| Formula | Symmetry | Functional | Remark | Result |
|---|---|---|---|---|
| amorphous Ta2O5-Ga2O3-HfO2 (26.1 mol% Ga2O3 and 19.8 mol% HfO2, balance Ta2O5) | - | ML-r²SCAN+rVV10 | a learned potential made the glass | ρ 7.2 g/cc |
| AgAlLaMg | F-43m, No. 216 | ML-DFT (r2SCAN) | - | room-temperature resistivity 25 μΩ cm |